Machine-learning estimates for possibly hypothetical materials (not calculations)

Compound; Symmetry; Case; Theory; Remark; Result
rhombohedral GaPd2Sr; No. 166; -; ML-r²SCAN; -; plasma frequency 5.60 eV
dihafnium sulfide (0001) on SrZn2P2(0001); -; -; ML-r2SCAN+rVV10; this method failed a lab check; work of separation 2.73 J/m²
tetragonal Zr2CoSe2; No. 139; (001) face; ML-r²SCAN; -; surface energy 0.14 J/m2
tetragonal Ni2YGe2; No. 139; (103) face; ML-r²SCAN; -; work function 4.22 eV
rhombohedral CdMgSeTe; No. 160; -; ML-r2SCAN and r2SCAN+rVV10; -; static dielectric constant 8.5
a-Te–Sn–Mg–O (18.8 at.% Te, 13 at.% Sn, 2.4 at.% Mg and 65.9 at.% O); -; -; ML-r2SCAN+rVV10; a learned potential made the glass; Young's modulus 65 GPa
tungsten; -; dilute limit of Pt doping; ML-r²SCAN; -; heat of solution from its element 0.93 eV
junction between In0.5Ga0.5As0.9375Sb0.0625 and CdS0.75Se0.125Te0.125, pseudomorphic on GaSb(001); -; -; ML-HSE06 + SOC; this method failed a lab check; electron barrier from the first layer into the second 0.33 eV